Surrogate-model predictions for known or invented materials (not first-principles results)

[ML-DFT-PBEsol] cubic GdCd in Pm3̄m: resistivity at 300 K = 36 μΩ cm
[ML-DFT-r2SCAN] rhombohedral Se₄Li in R3̄m: resistivity at 300 K = 42 μΩ cm
[ML-DFT-PBEsol] orthorhombic Y₃Se₂Te in Immm: resistivity at 300 K = 40 μΩ cm
[ML-DFT-r2SCAN] hexagonal SrSeGe in P6₃/mmc: resistivity at 300 K = 78 μΩ cm
[ML-DFT-r2SCAN] orthorhombic TcSi₃ in Cmce: resistivity at 300 K = 63 μΩ cm
[ML-DFT-r2SCAN] Fe2CrGe in Fm-3m: resistivity at 300 K = 57 μΩ cm
[ML-DFT-r2SCAN] cubic SrLa₂YZn₂ in Im3̄m: resistivity at 300 K = 103 μΩ cm
[ML-DFT-PBEsol] cubic Ba₂InIrO₆ in Fm3̄m: resistivity at 300 K = 92 μΩ cm
[ML-PBEsol+SOC] monoclinic TlGe₂Au in C2/m: resistivity at 300 K = 37 μΩ cm
[ML-DFT-r2SCAN] hexagonal NdNiN in P6₃/mmc: resistivity at 300 K = 33 μΩ cm
[ML-DFT-r2SCAN] orthorhombic SnNiIn₄ in Pmma: resistivity at 300 K = 25 μΩ cm
[ML-DFT-r2SCAN] monoclinic Ba₂Au₂P in C2/m: resistivity at 300 K = 109 μΩ cm
[ML-DFT-r2SCAN] tetragonal BaCa₇Sn₈ in I4mm: resistivity at 300 K = 94 μΩ cm
[ML-DFT-r2SCAN] orthorhombic Zr₆Au₅In in Immm: resistivity at 300 K = 47 μΩ cm
[ML-DFT-r2SCAN] YIr5 in P4/mmm: resistivity at 300 K = 37 μΩ cm
[ML-DFT-r2SCAN] LaB2Al2 in I4/mmm: resistivity at 300 K = 20 μΩ cm